Estimates from a network trained on simulations for materials that may not exist (not simulated directly).

| Compound | Space group | Case | Theory | Result |
|---|---|---|---|---|
| Cu₂ZnSiTe₄ | Pc, monoclinic | neutral Te monovacancy (V_Te), Te-rich regime | ML-DFT (r2SCAN) | defect formation energy without geometry optimisation 3.5 eV |
| BaZn2Sn5 | Immm | - | ML-DFT (r2SCAN) | speed of sound (longitudinal) 3.1 km/s |
| Y₆SnS₅ | C2/m, monoclinic | - | ML-DFT (r2SCAN) | speed of sound (longitudinal) 5.6 km/s |
| Pr₃InN | Pm-3m, cubic | - | ML-r2SCAN+rVV10 | calculated density 7.0 g/cc |